ML estimates for possibly hypothetical materials (not calculations).

ML-r²SCAN run on Ir3InGa2 in P4/mmm finished: plasma frequency = 5.48 eV